Estimates, from a fitted model

# ML-estimated elastic constant C12 [GPa]; ML-estimated atomic volume Ω [Å³]; ML-estimated highest phonon frequency [wavenumbers]; ML-estimated melting point [K]; ML-estimated energy of formation [eV/atom]
Br3Cl9Eu3P 13.7 28.0 383 698 -1.97
TiHg6W5O20 60 15.02 953 992 -1.78
Hf0.96Zr0.04C0.97 104 12.80 526 4031 -1.09
MnZrCu2 96 14.94 239 1325 -0.17
CsKI2 5.2 48.4 92.4 859 -1.74
Na2Eu 7.7 43.0 140 574 0.01
AsRhO4 103 11.08 855 1271 -1.19
VAs4 (No. 225) 52 18.29 306 1130 -0.23
Au2In2NdSm2 52 24.7 168 1507 -0.78
SrRu2 92 19.21 257 1523 0.11
Ca3Al6V4O22 61 12.29 1013 1561 -3.07
Dy2Ti2S7 53 19.82 387 1547 -1.85
TiN0.931O0.049 132 9.63 594 3075 -1.81
Ba3Sn2Br3F7 19.8 21.7 383 958 -3.03
DyNi2P2C 112 13.12 712 1656 -0.77
Ho0.2Sr1.8NiS4 32.6 22.4 415 1412 -1.52
ZrW2S8 (No. 198) 30.2 26.7 545 1303 -0.79
Fe0.5Ni3.5 153 11.02 302 1657 -0.08
Na4YbTaF12 27.2 12.87 591 1053 -3.54
Ca0.01Mg0.01Mn0.98Ge0.2C0.8O3 96 10.61 1416 1298 -1.87
MnCr2C4 129 9.07 1030 1792 0.04
Ni0.6Co0.4Ge2 88 15.00 270 1037 -0.18
BaMg0.9Nb0.1O3 65 13.83 734 1646 -2.62